Estimated by a model fitted to DFT

* hexagonal Mg (0001) on a tetragonal Cu₂WS₄ (001) substrate: ML-estimated r²SCAN+rVV10 (remark: this method failed a lab check: work of separation) ideal work of separation (W_sep) 0.5 J/m2
* orthorhombic Fe₃Al₂Si₄ (010) on a cubic GaAs (110) substrate: ML-estimated r²SCAN+rVV10 (remark: this method failed a lab check: work of separation) ideal work of separation (W_sep) 1.9 J/m2
* cubic ScAl₃ (111) on a monoclinic Ga₄GeO₈ (201̄) substrate: ML-estimated r²SCAN+rVV10 (remark: this method failed a lab check: work of separation) ideal work of separation (W_sep) 1.1 J/m2
* body-centered tetragonal In (001) on a rhombohedral RbNdS₂ (101̄1) substrate: ML-estimated r²SCAN+rVV10 (remark: this method failed a lab check: work of separation) ideal work of separation (W_sep) 0.4 J/m2
* orthorhombic W₂C (010) on an orthorhombic Ca₂Ge (001) substrate: ML-estimated r²SCAN+rVV10 (remark: this method failed a lab check: work of separation) ideal work of separation (W_sep) 2.4 J/m2
* P63/mmc Sr(10-10) on I4/mcm Ta2Ni(110): ML-estimated r²SCAN+rVV10 ideal work of separation (W_sep) 2.3 J/m2
* cubic HfRu (100) on an orthorhombic Cu₃Sn (100) substrate: ML-estimated r²SCAN+rVV10 ideal work of separation (W_sep) 3.4 J/m2
* β-silicon nitride-structured Si₃N₄ (0001)–Rh (111) interface: ML-estimated r²SCAN+rVV10 (remark: this method failed its lab check) separation work 2.7 J/m2
* BaF₂ (110)–V (110) interface: ML-estimated r²SCAN+rVV10 (remark: this method failed a lab check: a work of adhesion's change between two substrates) separation work 0.7 J/m2
* orthorhombic BaTiO₃ (100) on a hexagonal CuAlO₂ (101̄0) substrate: ML-estimated r²SCAN+rVV10 ideal work of separation (W_sep) 0.9 J/m2
* monoclinic MoO₂ (010) on a rhombohedral Ga₂O₃ (0001) substrate: ML-estimated r²SCAN+rVV10 (remark: this method failed a lab check: work of separation) ideal work of separation (W_sep) 0.8 J/m2
* I-42d AgGaSe2(101) on R-3m KErS2(0001): ML-estimated r²SCAN+rVV10 ideal work of separation (W_sep) 0.3 J/m2
* hexagonal Mg (101̄0) on a cubic LaN (100) substrate: ML-estimated r²SCAN+rVV10 (remark: this method failed a lab check: work of separation) ideal work of separation (W_sep) 0.9 J/m2
* cubic ScAs (100) on a rhombohedral KErS₂ (101̄1) substrate: ML-estimated r²SCAN+rVV10 (remark: this method failed a lab check: work of separation) ideal work of separation (W_sep) 0.5 J/m2
* I4/mcm Ta5Si3(110) on P-6m2 WN(0001): ML-estimated r²SCAN+rVV10 ideal work of separation (W_sep) 6.1 J/m2
* cubic MgAl₂O₄ (111) on a monoclinic Ta₂O₅ (100) substrate: ML-estimated r²SCAN+rVV10 ideal work of separation (W_sep) 2 J/m2